Crystal	Functional	Remark	Result
InₓGa₁₋ₓSb (x = 0.4375)–MgTe heterointerface grown on Hg₀.₆₂₅Mg₀.₃₇₅Se(001)	ML-HSE06 with spin–orbit coupling	this method failed a lab check	E_v(In₀.₄₃₇₅Ga₀.₅₆₂₅Sb) - E_v(MgTe) 1.52 eV
AlSb–In₀.₅Ga₀.₅P₀.₅Sb₀.₅ heterointerface grown on ZnTe(001)	ML-HSE06 with spin–orbit coupling	this method failed a lab check	E_v(AlSb) - E_v(In₀.₅Ga₀.₅P₀.₅Sb₀.₅) -0.02 eV